Estimates, from a fitted model

Columns: ML-estimated energy gap [eV]; ML-estimated thermal conductivity [W/(m K)]; ML-estimated compression modulus [gigapascals]; ML-estimated Debye temperature [kelvin]
Mn0.97Ca0.03Ga2O4: 3.6, 7.2, 188, 520
Gd8Mg3BeO16: 5.8, 2.38, 142, 430
Sr0.1Zn0.9GeN2: 3.0, 11.5, 168, 560
ZnBi2Se4: 0.79, 0.78, 37.7, 180
CuPBiS3: 1.3, 0.89, 45.8, 230
Ca0.28Sr0.72MgZnN2: 2.3, 2.81, 100, 470
K2Mg3S4: 4.3, 2.36, 35.0, 330
Ba2In0.25Al0.75BiS5: 2.2, 0.54, 44.5, 230